# Estimates from a network trained on simulations for materials that may not exist

When AsPAt2S2 (P6_3/mmc) is calculated with ML-r²SCAN+rVV10, the electron band mass is 0.254 m_e.
We ran ML-r²SCAN+rVV10 on CsRbGeCl6 (Amm2) and found that its electron band mass is 1.02 m_e.
When NaCdPO4 (Cmcm) is calculated with ML-r2SCAN, the electron band mass is 0.42 m_e.
We ran ML-r²SCAN+rVV10 on Nd4Ge3Se9 (P2_1/m) and found that its electron band mass is 0.55 m_e.
We ran ML-r²SCAN+rVV10 on Ba2HgSe2 (P4/nmm) and found that its electron band mass is 0.38 m_e.
We ran ML-r²SCAN+rVV10 on B5AsN4 (P2_1/c) and found that its electron band mass is 0.51 m_e.
When Zn2MnTa2O8 (C2/c) is calculated with ML-r²SCAN+rVV10, the electron band mass is 3.8 m_e.
We ran ML-r²SCAN+rVV10 on Ag4TiSe4 (I-42m) and found that its electron band mass is 1.44 m_e.